Approximate values: calculated results with some random noise added.

For interfacial Si occupying Ga or In lattice sites in the In₀.₂₅Ga₀.₇₅As/GaAs(001) heterostructure (1.56×10¹⁴ atoms/cm²), approximate HSE06 gives the segregation energy from bulk In₀.₂₅Ga₀.₇₅As as about 0.02 eV.
Approximate r²SCAN puts the energy of segregation from the silicon interior to the interface for Na in an interfacial interstitial site of the Si-on-Si₀.₇₅Ge₀.₂₅(001) heterostructure (1.66×10¹⁴ atoms/cm²) (remark: the alloy is an ordered stand-in) at -0.12 eV.
[approximate r²SCAN] The energy of segregation from the silicon interior to the interface for the Si₀.₅Ge₀.₅/Si(001) heterojunction with Mg on an interfacial Ge or Si site (1.69×10¹⁴ atoms/cm²) (remark: the alloy is an ordered stand-in) is about -0.5 eV.
Entry for P in place of Ge or Si at the interface of Si0.5Ge0.5 on Si(001) (0.84×10¹⁴ per cm²) (remark: the alloy is an ordered stand-in): approximate r²SCAN energy of segregation from the silicon interior to the interface = about -0.05 eV.
With the approximate r²SCAN functional, the segregation energy from bulk GaAs for interfacial Fe occupying Al or Ga lattice sites in the Al₀.₂₅Ga₀.₇₅As/GaAs(001) heterostructure (1.56×10¹⁴ atoms/cm²) works out to about 0.02 eV.
Applied to interstitial oxygen at the interface of GaAs grown on (001)-oriented germanium (1.55×10¹⁴ atoms/cm²) (remark: a nearly equal site gives another shift), approximate r²SCAN gives the energy of segregation from the germanium interior to the interface as -0.07 eV.
The approximate HSE06 value of the energy of segregation from the germanium interior to the interface for interstitial fluorine at the interface of GaAs grown on (001)-oriented germanium (1.55×10¹⁴ atoms/cm²) is -0.6 eV.
For reference, the approximate r²SCAN segregation energy from bulk Si₀.₅Ge₀.₅ for the Si₀.₅Ge₀.₅/Si(111) heterojunction with C on an interfacial Ge or Si site (0.65×10¹⁴ atoms/cm²) (remark: the alloy is an ordered stand-in) is about -0.06 eV.
Approximate r²SCAN puts the segregation energy from bulk GaAs for interfacial Si occupying Al or Ga lattice sites in the AlAs/GaAs(001) heterostructure (0.78×10¹⁴ atoms/cm²) at 0.06 eV.
Using approximate HSE06, we find that the energy of segregation from the silicon interior to the interface for the Si₀.₅Ge₀.₅/Si(001) heterojunction with Bi on an interfacial Ge or Si site (1.69×10¹⁴ atoms/cm²) (remark: the alloy is an ordered stand-in) is 0.00 eV.
When interfacial O occupying As or P lattice sites in the In₀.₅Ga₀.₅As/InP(001) heterostructure (1.43×10¹⁴ atoms/cm²) is treated with approximate HSE06, the segregation energy from bulk InP is -0.06 eV.
The value we adopt for the approximate r²SCAN segregation energy from bulk Si₀.₅Ge₀.₅ of In in place of Ge or Si at the interface of Si0.5Ge0.5 on Ge(001) (1.55×10¹⁴ per cm²) (remark: the alloy is an ordered stand-in) is -0.20 eV.
Entry for Cu in an interfacial interstitial site of the Ge-on-Si₀.₂₅Ge₀.₇₅(001) heterostructure (0.79×10¹⁴ atoms/cm²) (remark: another sort of site lies lower; the alloy is an ordered stand-in): approximate r²SCAN energy of segregation from the germanium interior to the interface = -0.1 eV.
Next is Sc substituting for Al, Ga or In at the In₀.₅Al₀.₅P/In₀.₅Ga₀.₅P(001) interface (1.55×10¹⁴ atoms/cm²), where approximate r²SCAN puts the segregation energy from bulk In₀.₅Ga₀.₅P at about -0.01 eV.
Based on approximate r²SCAN, the segregation energy from bulk GaAs for interfacial B occupying Ga or In lattice sites in the In₀.₅Ga₀.₅P/GaAs(001) heterostructure (1.56×10¹⁴ atoms/cm²) is estimated at about -0.11 eV.
Approximate HSE06 predicts the energy of segregation from the silicon interior to the interface for As substituting for Ge or Si at the Si/Si₀.₇₅Ge₀.₂₅(001) interface (1.66×10¹⁴ atoms/cm²) (remark: the alloy is an ordered stand-in) to be 0.00 eV.
